# Values estimated by a neural network for real and hypothetical materials (not first-principles results)

- InAlN2 [Pmc21], Co on In's site: an ML model of the study of a defect (r2SCAN, against HSE06's band edges) (remark: further charges may be stable) defect formation energy at mid-gap under the most favorable growth conditions 1.72 eV